These calculated values have been blurred a little, so none is exact.

The approximate DFT-r2SCAN barrier to migration in the [0 0 1] direction for vacancy-assisted diffusion of substitutional S on O sites in germanium(IV) oxide (GeO2) (P3_121, α-quartz, neutral) (remark: The program warned of excitonic_instability at the lowest form or on the highest hop, so an electronic state may not be the lowest; At the highest saddle the closed shell isn't the lowest electronic state) is about 3.52 eV.
The barrier to migration in the [0 0 1] direction obtained with approximate DFT-r2SCAN for Zr migration by the interstitial mechanism in GeO2 (P3121, α-quartz, charge +2) (remark: At the highest saddle the closed shell isn't the lowest electronic state) is about 2.27 eV.
If you need the migration energy in the (-1 0 2) plane for In migration by the interstitial mechanism in ZrO2 (P21/c, monoclinic, charge +3), approximate DFT-HSE06 gives about 2.37 eV.
Note on interstitial Sb (Sb_i) diffusion in boron nitride (BN) (F-43m, zinc-blende, -1 charge state): 3D migration barrier with approximate DFT-HSE06 is about 6.28 eV.
At the approximate DFT-r2SCAN level, the migration energy in the (0 0 1) plane for O migration by the interstitial mechanism in Co (P63/mmc, hcp) is 1.00 eV.
For interstitial B (B_i) diffusion in zinc monoselenide (ZnSe) (F-43m, zinc-blende, +3 charge state), the 3D migration barrier expected from approximate DFT-HSE06 is 1.06 eV.
The 3D migration barrier for vacancy-assisted diffusion of substitutional Ca on Ga sites in gallium(III) antimonide (GaSb) (F-43m, zinc-blende, -4 charge state) (remark: The guest and the vacancy have formal charges of one sign, so they may repel, and be kept together only by the definition), according to approximate DFT-r2SCAN, is 2.09 eV.
Modelling interstitial N (N_i) diffusion in gallium monoarsenide (GaAs) (F-43m, zinc-blende, neutral, unpaired electrons: 1) with approximate DFT-r2SCAN, one finds that the 3D migration barrier is 1.5 eV.
Q: What is the approximate DFT-HSE06 3D migration barrier for Mo migration by the interstitial mechanism in TiO2 (I41/amd, anatase, charge +6)? A: 2.37 eV.
Approximate DFT-HSE06 predicts the migration energy in the (0 0 1) plane for vacancy-assisted diffusion of substitutional N on O sites in beryllium monoxide (BeO) (P6_3mc, wurtzite, -1 charge state) (remark: At the highest saddle the closed shell isn't the lowest electronic state) to be 5.5 eV.
The approximate DFT-HSE06 functional places the barrier to migration in the [1 0 0] direction for interstitial Mn (Mn_i) diffusion in ordered Hf0.5Zr0.5O2 (Pc, ordered ferroelectric, +3 charge state, unpaired electrons: 4) at 2.15 eV.
We consider C migration by the interstitial mechanism in GeO2 (P42/mnm, rutile, charge +4), for which the approximate DFT-r2SCAN barrier to migration in the [0 0 1] direction is 1.5 eV.
If you need the 3D migration barrier for interstitial Zn (Zn_i) diffusion in titanium(IV) oxide (TiO2) (I4_1/amd, anatase, +2 charge state), approximate DFT-r2SCAN gives 1.07 eV.
Result for interstitial Mn (Mn_i) diffusion in carborundum (SiC) (F-43m, 3C, +1 charge state) (remark: At the highest saddle the closed shell isn't the lowest electronic state; If the spin changes on the way, to 4 unpaired electrons, the barrier in r2SCAN could be as low as 2.45 eV; If the spin changes on the way, to 4 unpaired electrons, the barrier in HSE06 could be as low as 2.24 eV; If the spin changes on the way, to 2 unpaired electrons, the barrier in r2SCAN in the smaller cell could be as low as 3.25 eV), approximate DFT-HSE06 level, 3D migration barrier: about 4.58 eV.
Approximate DFT-HSE06 migration energy in the (0 0 1) plane for interstitial Zr (Zr_i) diffusion in lanthanum sesquioxide (La2O3) (P-3m1, hexagonal, +4 charge state): 1.2 eV.
Next is interstitial Cu (Cu_i) diffusion in yttrium(III) fluoride (YF3) (Pnma, orthorhombic, +2 charge state, unpaired electrons: 1), where approximate DFT-r2SCAN puts the barrier to migration in the [0 1 0] direction at about 1.52 eV.
The approximate DFT-r2SCAN barrier to migration in the [0 1 0] direction for Ti migration by the interstitial mechanism in InGaZnO4 (P2/m, ordered crystalline, charge +4) (remark: In r2SCAN a form with the displaced host atom further from the guest, or the host further rearranged, lies up to 0.9 eV below the lowest compact form) is 2.11 eV.
